Predictions of a model fitted to DFT (not calculations).

orthorhombic ScInSn [Cmcm], (010) slab by ML-RPBE -> nitrogen adsorption energy calculated with the RPBE functional -0.55 eV
Sr3Ge2N2 [P21/m], neutral N vacancy, N-rich by ML-DFT (r2SCAN) -> formation energy 1.48 eV